These calculated values have been blurred a little, so none is exact.

The approximate r²SCAN value of the energy change on moving the impurity from bulk silicon to the interface for Be replacing Ge or Si at the interface between Si0.75Ge0.25 and the Si(110) substrate (0.6×10¹⁴ per cm²) (remark: the alloy is an ordered stand-in) is -0.22 eV.
The approximate HSE06 with spin–orbit coupling prediction for the barrier height for holes going from GaAs0.625P0.375 to AlAs0.6875P0.3125 of GaP0.375As0.625/AlP0.3125As0.6875, pseudomorphic on AlAs0.6875P0.3125(001) is about 1.0 eV.
Evaluating the (+/0) thermodynamic transition level above the valence band edge for a silicon–aluminum defect pair (Si_Hf–Al_Si) in zircon-type HfSiO4 (remark: Al_Si–Si_Hf(+1) can rearrange into a lower defect; Al_Si–Si_Hf can rearrange into a lower defect; the host may rearrange around Al_Si–Si_Hf(+1)) with approximate PBE0 gives 0.70 eV.
Within approximate r2SCAN+rVV10 with HSE06 band edges, the barrier height for electrons going from BaCu2O2 to GaP for F-43m GaP(110) on I41/amd BaCu2O2(001) comes to -0.6 eV.
What does approximate HSE06 with spin–orbit coupling give for the barrier height for electrons going from AlAs0.875P0.125 to GaAs of AlP0.125As0.875/GaAs, pseudomorphic on GaAs(110)? -0.19 eV.
Result for a (20-23) grain boundary in ruthenium where O occupies void 1, S replaces the host atom at the spacious site and the compressed lattice site is vacant, approximate r2SCAN (Ansatz, on a learned potential's structure, coarse mesh) level, per-defect segregation energy: about -2.11 eV.
Note on the In(001)/ML WS2 contact: unrelaxed work of separation W_sep with approximate r2SCAN+rVV10 is 0.47 J m-2.
